KLiWO4·H2O(610) surface (space group Pbca, #61)
functional: ML-RPBE
E_ads of CH3 (RPBE): 1.95 eV